Estimated by a model fitted to DFT

1. rutile IrO2 (101)/hexagonal Ti2InN (0001): surrogate r2SCAN+rVV10 work of separation W_sep 6.6 J m-2
2. R-3 Pd20Te7(01-12) on P21/c SrNb2O6(011): surrogate r2SCAN+rVV10 (remark: this method failed a lab check: work of separation) work of separation W_sep 0.8 J m-2